Estimates, from a fitted model

For each compound: ML-estimated C_44 [GPa]; ML-estimated bulk modulus B [GPa]
Ti0.35V0.65 31.1 140
Sn0.75P0.25 19.6 50
Mn3Ga2(SeO4)3 40.4 72
Mo3As5.6Se1.4 88 130
Cs2MgI3Br 3.57 13
Ti3Zn6SnGe3C2 56 110
CeN6 16.5 40
K3I2Cl 4.59 14
Ni0.2Au0.8 (Fm-3m) 55 170
Pd0.2Ni0.8 112 180
Ti2Rh 38.7 170
CoF0.15H2.85 39.2 77
Fe0.3Ir0.7 207 280
Ca2CsSb2F15 13.5 16
MgAs 25.9 54
Sm0.99Ag0.01Te 14.9 43
HfY2Zr2 32.0 62
MnH4 32.1 46
Sc0.06Mg0.94Zn2 (P63/mmc) 31.6 65
MnSe2S4 8.7 18
ZnIn 10.5 53
Tl3Sb0.1As0.9Se3 7.2 19
Mo3Sb2.9O4.1 25.7 78
Ge5As4 (I4/m, #87) 42.6 53